Machine-learning estimates, not calculations

film of cubic lithium chloride (100) on 4H-CdBr₂(0001) [4H polytype]
functional: ML-predicted r²SCAN+rVV10
W_sep: 0.2 J/m^2

film of monoclinic niobium diantimonide (101̄) on tetragonal tin(110)
functional: ML-predicted r²SCAN+rVV10
W_sep: 1.1 J/m^2

P63/mmc WB2(0001) on 4H SiC(10-10)
functional: ML-predicted r²SCAN+rVV10
remark: this method failed a lab check: work of separation
W_sep: 4.4 J/m^2

Fm-3m PtSn2(111) on Fm-3m HfC(100)
functional: ML-predicted r²SCAN+rVV10
W_sep: 1.1 J/m^2

film of fcc gold(110) on cubic HoTl(100)
functional: ML-predicted r²SCAN+rVV10
W_sep: 3.5 J/m^2

film of monoclinic Pt₃Si(111̄) on trigonal tin disulfide (0001)
functional: ML-predicted r²SCAN+rVV10
remark: this method failed a lab check: work of separation
W_sep: 0.9 J/m^2

film of tetragonal iron platinum (001) on tetragonal pentamolybdenum trisilicide (100)
functional: ML-predicted r²SCAN+rVV10
W_sep: 5.1 J/m^2

film of hexagonal hafnium diboride (101̄1) on bcc sodium(110)
functional: ML-predicted r²SCAN+rVV10
W_sep: 1.4 J/m^2

film of orthorhombic Ti₆Ge₅(010) on cubic rubidium sulfide (110)
functional: ML-predicted r²SCAN+rVV10
remark: this method failed a lab check: work of separation
W_sep: 1 J/m^2

Pm-3m Ti3AlC(100) on I-43m Li3NbO4(100)
functional: ML-predicted r²SCAN+rVV10
remark: this method failed a lab check: work of separation
W_sep: 2.5 J/m^2

Fm-3m Al(100) on Cmcm YSi(111)
functional: ML-predicted r²SCAN+rVV10
W_sep: 1.9 J/m^2

Cmcm FeAl6(100) on C2/m BaBiO3(010)
functional: ML-predicted r²SCAN+rVV10
remark: this method failed a lab check: work of separation
W_sep: 3.2 J/m^2

film of orthorhombic cobalt monoboride (210) on orthorhombic SrNbO₃(100)
functional: ML-predicted r²SCAN+rVV10
W_sep: 2.7 J/m^2

cerium(111) on top of lanthanum oxychloride (001)
functional: ML-predicted r²SCAN+rVV10
remark: this method failed a lab check: a work of adhesion's change between two substrates
W_sep: 0.8 J/m^2

film of tetragonal copper zinc germanium sulfide (110) on rhombohedral SrZrN₂(101̄4)
functional: ML-predicted r²SCAN+rVV10
W_sep: 1.1 J/m^2

film of bcc lithium(110) on hexagonal YCu₅(0001)
functional: ML-predicted r²SCAN+rVV10
W_sep: 2.1 J/m^2